Estimated by a model fitted to DFT

R32 Ni3Se2(11-20) on Fd-3m MgAl2O4(110) was studied in ML-estimated r²SCAN+rVV10 (remark: this method failed a lab check: work of separation), where its W_sep equals 1.38 J m-2.